These calculated values have been blurred a little, so none is exact.

Evaluating the pairing energy (positive = bound) for neutral defects for the complex formed by a Sc dopant on a Hf site and an Al dopant on a Zr site in ordered Hf$_{0.5}$Zr$_{0.5}$O$_2$ (Pc, No. 7, alloy with ordered site occupancy) (remark: the host may rearrange around Al_Zr–Sc_Hf(0); Al_Zr–Sc_Hf can rearrange into a lower defect) with approximate HSE06 gives about 1.54 eV.
The table lists the approximate LDA (Quantum ESPRESSO, on a learned potential's structure, mesh ang: 31) mean segregation energy ΔE$_{seg}$ per point defect for a Σ5(210) grain boundary in Mo with S in hole 2 as -2.42 eV.
At the approximate HSE06 level, the metastable transition level ε(+/0) measured from the VBM for the complex formed by a vacant P site and a Zn dopant on a Ga site in gallium phosphide is about 0.03 eV.
The pairing energy (positive = bound) for neutral defects obtained with approximate HSE06 for Sn on Si's site next to interstitial F in diamond cubic Si (Fd-3m) is about 0.09 eV.
For a FeNi$_3$(100) (Pm-3m) contact on ZrO$_2$(001) (P4$_2$/nmc) (remark: this method failed a lab check: a barrier's change between two metals on one substrate), the Schottky barrier to the conduction band at the approximate r²SCAN+rVV10 with HSE06 band edges level of theory is 1.2 eV.
